The following values are all machine-learning estimates of the named functional's results, rather than calculations or measurements. Some random noise has been added.

As for the defect in silicon made by adding a single Cr interstitial to a dopant-vacancy complex of composition Be2V (remark: all defects neutral), the interstitial trapping energy with ML-predicted HSE06 comes out at about 2.4 eV.
For reference, the ML-predicted HSE06 defect-pair binding energy for Sr at a site normally held by Si next to Nb at a site normally held by Si in silicon (remark: all defects neutral) is 3.6 eV.
At the ML-predicted HSE06 level, the defect-pair binding energy (all species neutral, positive for attraction) for interstitial Au and Zr substituting for Si on neighbouring sites in Si is 2.7 eV.
In ML-predicted HSE06, the pair binding energy (energy of the isolated neutral defects minus that of the neutral pair) associated with substitutional Zn immediately neighbouring a single Zn atom replacing Si in silicon is 1.6 eV.
If ML-predicted HSE06 is used for substitutional Ca with a single Hf atom replacing Ge as its nearest neighbour in germanium, the resulting defect binding energy (pair and separate parts all uncharged, positive means bound) is 2.3 eV.
The ML-predicted HSE06 result for the pair binding energy (neutral charge states, negative if unbound) of the 1NN complex of Li substituting for Si with the Cr_Si substitutional defect in Si (Fd-3m) is 1.9 eV.
In this work, the neutral-state binding energy for SiGe containing Fe at an interstitial site and substitutional Sn on the Ge site as nearest neighbours at the ML-predicted HSE06 level is 0.44 eV.
The ML-predicted HSE06 data give the complex binding energy (sum of the two neutral formation energies minus that of the neutral pair) for Sr at a site normally held by Ge as a nearest neighbour of B occupying one Si site in SiGe, ordered as zinc blende (the real alloy is random) as about 1.3 eV.
If you need the defect-pair binding energy (all species neutral, positive for attraction) for a single vanadium atom replacing Si as a nearest neighbour of the Na_i defect in SiGe (F-43m), ML-predicted HSE06 gives about 0.70 eV.
Based on ML-predicted HSE06, the pair binding energy (neutral charge states, negative if unbound) for the nearest-neighbour configuration of substitutional Zr and the Ni interstitial in Ge is estimated at 2.4 eV.
We report the ML-predicted HSE06 complex binding energy (sum of the two neutral formation energies minus that of the neutral pair) for a single Hf atom replacing Si immediately neighbouring the V_Si defect in SiGe (F-43m) as 2.9 eV.
If you need the pair binding energy (energy of the isolated neutral defects minus that of the neutral pair) for the 1NN complex of a single Pd atom replacing Si with an extra Au atom between lattice sites in SiGe, ordered as zinc blende (the real alloy is random), ML-predicted HSE06 gives 1.4 eV.
ML-predicted HSE06 pairing energy (isolated neutral defects minus neutral pair, positive if bound) for the B_i defect and Co on a host lattice site side by side in silicon: 2.87 eV.
ML-predicted HSE06 | the vacancy-centred As2V cluster in Ge (Fd-3m) | overall cluster binding energy (all species neutral, positive when more stable than the fully separated parts) | about 3.0 eV
